Crystal  Symmetry  Functional  Result
rhombohedral Ac<sub>2</sub>Mn<sub>7</sub>Sn<sub>2</sub>O<sub>20</sub>  R-3m  ML-DFT-HSE06  ε<sub>∞</sub> 5.22
Sn3SiSe4  Pmc21  ML-DFT-HSE06  ε<sub>∞</sub> 12.7
CdPbTeO6  P312  ML-DFT-r2SCAN  electronic dielectric permittivity ε<sub>el</sub> (r2SCAN meta-GGA) 4.51
tetragonal NaWO<sub>3</sub>F  I4<sub>1</sub>/a  ML-DFT-r2SCAN  electronic dielectric permittivity ε<sub>el</sub> (r2SCAN meta-GGA) 2.83
monoclinic Gd<sub>3</sub>(AlO<sub>3</sub>)<sub>2</sub>F<sub>3</sub>  C2/c  ML-DFT-HSE06  ε<sub>∞</sub> 3.25
orthorhombic LaGaOS<sub>2</sub>  Pbcm  ML-DFT-r2SCAN  ε<sub>∞</sub> 6.11
tetragonal Ba<sub>4</sub>GeSe<sub>2</sub>  I-42d  ML-DFT-r2SCAN  electronic dielectric permittivity ε<sub>el</sub> (r2SCAN meta-GGA) 9.2
NaSn2F5  I212121  ML-DFT-HSE06  ε<sub>∞</sub> 2.75
trigonal Ca<sub>8</sub>Y<sub>4</sub>Ga<sub>4</sub>S<sub>5</sub>O<sub>15</sub>  P3m1  ML-DFT-r2SCAN  ε<sub>∞</sub> 4.13
rhombohedral BaC<sub>2</sub>O<sub>2</sub>N<sub>2</sub>  R3c  ML-DFT-HSE06  ε<sub>∞</sub> 2.96
CdMgS2  Pna21  ML-DFT-r2SCAN  electronic dielectric permittivity ε<sub>el</sub> (r2SCAN meta-GGA) 4.48
tetragonal MgCaSn<sub>2</sub>P<sub>4</sub>  I-4  ML-DFT-r2SCAN  ε<sub>∞</sub> 8.3
monoclinic BiTiBO<sub>5</sub>  C2/c  ML-DFT-r2SCAN  electronic dielectric permittivity ε<sub>el</sub> (r2SCAN meta-GGA) 6.04
monoclinic LuSc<sub>2</sub>NbSe<sub>5</sub>O<sub>16</sub>  P2<sub>1</sub>  ML-DFT-r2SCAN  ε<sub>∞</sub> 3.72
trigonal Ba<sub>8</sub>CdSnTe<sub>5</sub>S<sub>5</sub>  P3m1  ML-DFT-HSE06  ε<sub>∞</sub> 5.74
orthorhombic NOF  P2<sub>1</sub>2<sub>1</sub>2<sub>1</sub>  ML-DFT-r2SCAN  electronic dielectric permittivity ε<sub>el</sub> (r2SCAN meta-GGA) 2.29
monoclinic BiMgO(PO<sub>4</sub>)  P2<sub>1</sub>/c  ML-DFT-r2SCAN  ε<sub>∞</sub> 3.49
orthorhombic SrHg<sub>2</sub>Se<sub>2</sub>S  Cmc2<sub>1</sub>  ML-DFT-r2SCAN  electronic dielectric permittivity ε<sub>el</sub> (r2SCAN meta-GGA) 7.39
monoclinic Li<sub>3</sub>CeY<sub>2</sub>Te<sub>6</sub>  C2/m  ML-DFT-HSE06  ε<sub>∞</sub> 6.59
orthorhombic Rb<sub>5</sub>CuO<sub>2</sub>(CO<sub>3</sub>)  Pmm2  ML-DFT-r2SCAN  ε<sub>∞</sub> 2.75
tetragonal Nd<sub>2</sub>Cu<sub>2</sub>HgBr<sub>10</sub>  I-42m  ML-DFT-HSE06  ε<sub>∞</sub> 4.23
hexagonal Ra<sub>2</sub>ZnSeO<sub>6</sub>  P6<sub>3</sub>mc  ML-DFT-r2SCAN  electronic dielectric permittivity ε<sub>el</sub> (r2SCAN meta-GGA) 4.09
trigonal Ca<sub>3</sub>Al<sub>4</sub>C<sub>2</sub>O<sub>13</sub>  P31c  ML-DFT-r2SCAN  electronic dielectric permittivity ε<sub>el</sub> (r2SCAN meta-GGA) 2.60
hexagonal Sr<sub>5</sub>Cu<sub>2</sub>As<sub>3</sub>O<sub>14</sub>  P6<sub>3</sub>/m  ML-DFT-HSE06  ε<sub>∞</sub> 3.29